Estimated by a model fitted to DFT

1. SiGe, ordered as zinc blende (the real alloy is random), P substituting for Si adjacent to the Ge-on-Si substitution: ML-predicted HSE06 binding energy with the Fermi level at the conduction band's bottom 0.01 eV
2. GaSb, Hf_Ga-V_Ga pair, q = -4, zinc-blende: surrogate HSE06 long-range migration barrier 2.11 eV
3. 4H-SiC, single Ga atom replacing Si with Ru on the C sublattice as its nearest neighbour: estimated HSE06 defect-pair binding energy for Ga_Si(-1) + Ru_C(+4) → Ga_Si–Ru_C(+3) 2.47 eV
4. Ti, S(Ti) diffusing via V(Ti), hcp: surrogate r2SCAN migration barrier 1.16 eV